Estimated by a model fitted to DFT

At the surrogate r2SCAN+rVV10 level, I41/amd Mo2N(001) on Im-3m V(100) shows a work of interfacial separation of 6.12 J m-2.

At the surrogate r2SCAN+rVV10 level, Ba(110) on In2O3(110) (bixbyite structure) (remark: this method failed a lab check: a work of adhesion's change between two substrates) shows a work of separation (WoS) of 2.45 J m-2.